| Formula | Space group | Method | Result |
|---|---|---|---|
| Ir2TaGe | Cmcm | ML-DFT (r2SCAN) | shear wave velocity 2.41 km s⁻¹ |
| SrLaY | I4mm | ML-DFT (r2SCAN) | minimum unscreened plasma energy over polarizations 1.59 eV |